ML estimates for known or invented materials:

1. BaMg(CO3)2 [R-3], (11-20) surface: ML-r²SCAN estimated surface electronic gap 4.93 eV
2. Li3VO3S [R3c], at 300 K: ML-r²SCAN κ_ph with boundary scattering for 100 nm grains 2.80 W/m-K
3. interface of Al0.5In0.5As with Hg0.6875Mg0.3125S0.375Se0.625 on a (110) InP substrate: ML-HSE06 with spin–orbit coupling estimated band gap of Hg0.6875Mg0.3125S0.375Se0.625 0.89 eV
4. BeCuB4C4 [P2_1/c], calculated at 300 K: ML-r²SCAN heat-capacity-weighted anharmonic phonon linewidth as a percentage of frequency 0.79
5. BaMgPdSi3 [Fmmm]: ML-r²SCAN spectral reflectance R(λ) at 550 nm 42.3 %
6. TiCo6Si4 [Pm]: ML-r²SCAN λ × ρ_0 37.5 ×10⁻¹⁶ Ω m²
7. cubic GaP (110)/high-temperature hexagonal BaAl2O4 (0001) junction: ML-r²SCAN+rVV10 with HSE06 band edges band offset CBM(GaP) − CBM(BaAl2O4) -0.46 eV
8. Ac7La8Al3W14N46 [R3m]: ML-r²SCAN cohesive energy per atom 6.33 eV per atom